# Machine-learning estimates

ML-HSE06 with spin–orbit coupling run on MgS/AlP heterojunction, strained to InP (001) (remark: this method failed a lab check) finished: CBO (AlP relative to MgS) = -0.79 eV
ML-HSE06 with spin–orbit coupling run on Ge/GaAs1−xPx (x = 0.1875) heterojunction, strained to InAs (001) (remark: this method failed a lab check) finished: CBO (GaAs0.8125P0.1875 relative to Ge) = 0.20 eV
ML-HSE06 with spin–orbit coupling run on Hg0.5625Zn0.4375S/GaP on MgS(110) (remark: this method failed a lab check) finished: CBO (GaP relative to Hg0.5625Zn0.4375S) = 0.96 eV
ML-HSE06 with spin–orbit coupling run on InxGa1−xAs (x = 0.25)/InxGa1−xAs (x = 0.6875) heterojunction, strained to InP (110) (remark: this method failed a lab check) finished: CBO (In0.6875Ga0.3125As relative to In0.25Ga0.75As) = -0.02 eV
ML-HSE06 with spin–orbit coupling run on Si1−xGex (x = 0.875)/ZnSe1−xTex (x = 0.0625) heterojunction, strained to Si (001) (remark: this method failed a lab check) finished: CBO (ZnSe0.9375Te0.0625 relative to Si0.125Ge0.875) = -0.01 eV
ML-HSE06 with spin–orbit coupling run on InxGa1−xAs (x = 0.0625)/In0.125Al0.875As0.1875Sb0.8125 heterojunction, strained to Al0.5Ga0.5P (001) (remark: this method failed a lab check) finished: CBO (In0.125Al0.875As0.1875Sb0.8125 relative to In0.0625Ga0.9375As) = -0.39 eV
ML-HSE06 with spin–orbit coupling run on GaAs/In0.25Al0.125Ga0.625As0.5Sb0.5 on GaAs0.625Sb0.375(001) (remark: this method failed a lab check) finished: CBO (In0.25Al0.125Ga0.625As0.5Sb0.5 relative to GaAs) = 0.25 eV
ML-HSE06 with spin–orbit coupling run on In0.8125Ga0.1875As0.6875P0.3125/CdS1−xTex (x = 0.375) heterojunction, strained to InAs (001) (remark: this method failed a lab check) finished: CBO (CdS0.625Te0.375 relative to In0.8125Ga0.1875As0.6875P0.3125) = 0.34 eV
ML-HSE06 with spin–orbit coupling run on HgxMg1−xS (x = 0.0625)/AlxGa1−xAs (x = 0.25) heterojunction, strained to Ge (110) (remark: this method failed a lab check) finished: CBO (Al0.25Ga0.75As relative to Hg0.0625Mg0.9375S) = 0.07 eV
ML-HSE06 with spin–orbit coupling run on InxGa1−xSb (x = 0.0625)/In0.25Al0.125Ga0.625As0.125Sb0.875 heterojunction, strained to GaSb (110) (remark: this method failed a lab check) finished: CBO (In0.25Al0.125Ga0.625As0.125Sb0.875 relative to In0.0625Ga0.9375Sb) = -0.04 eV
ML-HSE06 with spin–orbit coupling run on InP/GaAs1−xSbx (x = 0.4375) heterojunction, strained to GaSb (001) (remark: this method failed a lab check) finished: CBO (GaAs0.5625Sb0.4375 relative to InP) = -0.06 eV
ML-HSE06 with spin–orbit coupling run on In0.1875Al0.8125As0.25Sb0.75/In0.125Ga0.875Sb on AlSb(001) (remark: this method failed a lab check) finished: CBO (In0.125Ga0.875Sb relative to In0.1875Al0.8125As0.25Sb0.75) = -0.54 eV
ML-HSE06 with spin–orbit coupling run on InxGa1−xSb (x = 0.3125)/AlAs1−xSbx (x = 0.9375) heterojunction, strained to GaAs (001) (remark: this method failed a lab check) finished: CBO (AlAs0.0625Sb0.9375 relative to In0.3125Ga0.6875Sb) = 0.01 eV
ML-HSE06 with spin–orbit coupling run on In0.375Al0.625P0.9375Sb0.0625/InxGa1−xAs (x = 0.375) heterojunction, strained to InP (001) (remark: this method failed a lab check) finished: CBO (In0.375Ga0.625As relative to In0.375Al0.625P0.9375Sb0.0625) = -0.56 eV
ML-HSE06 with spin–orbit coupling run on GaAs1−xPx (x = 0.6875)/In0.625Al0.1875Ga0.1875As0.75Sb0.25 heterojunction, strained to GaSb (001) (remark: this method failed a lab check) finished: CBO (In0.625Al0.1875Ga0.1875As0.75Sb0.25 relative to GaAs0.3125P0.6875) = -0.02 eV
ML-HSE06 with spin–orbit coupling run on In0.5Ga0.5As0.25P0.75/In0.25Al0.5625Ga0.1875As heterojunction, strained to Ge (001) (remark: this method failed a lab check) finished: CBO (In0.25Al0.5625Ga0.1875As relative to In0.5Ga0.5As0.25P0.75) = 0.25 eV
ML-HSE06 with spin–orbit coupling run on AlP/AlxGa1−xP (x = 0.125) heterojunction, strained to In0.125Al0.875P (001) (remark: this method failed a lab check) finished: CBO (Al0.125Ga0.875P relative to AlP) = 0.43 eV
ML-HSE06 with spin–orbit coupling run on InxGa1−xSb (x = 0.25)/In0.4375Al0.5625As0.75Sb0.25 heterojunction, strained to GaSb (110) (remark: this method failed a lab check) finished: CBO (In0.4375Al0.5625As0.75Sb0.25 relative to In0.25Ga0.75Sb) = -0.26 eV
ML-HSE06 with spin–orbit coupling run on ZnS1−xTex (x = 0.875)/AlSb heterojunction, strained to GaSb (001) (remark: this method failed a lab check) finished: CBO (AlSb relative to ZnS0.125Te0.875) = 0.14 eV
ML-HSE06 with spin–orbit coupling run on MgS1−xTex (x = 0.6875)/InAs heterojunction, strained to InAs (001) (remark: this method failed a lab check) finished: CBO (InAs relative to MgS0.3125Te0.6875) = -1.58 eV
ML-HSE06 with spin–orbit coupling run on AlxGa1−xN (x = 0.1875)/In0.0625Al0.6875Ga0.25N heterojunction, strained to GaN (0001) (remark: this method failed a lab check) finished: CBO (In0.0625Al0.6875Ga0.25N relative to Al0.1875Ga0.8125N) = 0.39 eV
ML-HSE06 with spin–orbit coupling run on CdS1−xTex (x = 0.25)/AlxGa1−xSb (x = 0.25) heterojunction, strained to InAs (001) (remark: this method failed a lab check) finished: CBO (Al0.25Ga0.75Sb relative to CdS0.75Te0.25) = 0.80 eV
ML-HSE06 with spin–orbit coupling run on GaAs1−xPx (x = 0.8125)/GaAs1−xSbx (x = 0.4375) heterojunction, strained to InAs (110) (remark: this method failed a lab check) finished: CBO (GaAs0.5625Sb0.4375 relative to GaAs0.1875P0.8125) = 0.14 eV
ML-HSE06 with spin–orbit coupling run on In0.6875Al0.25Ga0.0625As/InAs0.6875P0.3125 on GaSb(001) (remark: this method failed a lab check) finished: CBO (InAs0.6875P0.3125 relative to In0.6875Al0.25Ga0.0625As) = -0.16 eV